Surrogate-model predictions

formula & system & method & remark & 0/-1 level relative to the VBM [eV] \\
\hline
baddeleyite-type HfO2 & C in place of one O atom next to Mo on the Hf site & surrogate HSE06 & shallow levels aren't counted & 3.59 \\